Machine-learning estimates (not calculations)

formula; space group; system; method; remark; result
TcFe₂Ir₃; Cmmm; (100) slab; ML-DFT (r2SCAN); -; WF 4.9 eV
Pb4TiO6; Cc; Rb on Pb's site; an ML model of the study of a defect (r2SCAN, against HSE06's band edges, with one trapped carrier's self-interaction removed); further charges may be stable; formation energy of the defect with the Fermi level at mid-gap, under growth conditions that favour it 0.3 eV
Mo₄Te₃; P2₁/m; (101) slab; ML-DFT (r2SCAN); -; WF 4.4 eV
SrSn₀.₇₅Ge₀.₂₅O₃/NaNbO₃ interface, (001) orientation, at the in-plane lattice constant of K₀.₅Ag₀.₅Ta₀.₇₅Sb₀.₂₅O₃; -; -; an ML model of a dielectric-dependent hybrid with spin–orbit coupling; this method failed a lab check; band offset VBM(SrSn₀.₇₅Ge₀.₂₅O₃) − VBM(NaNbO₃) -0.5 eV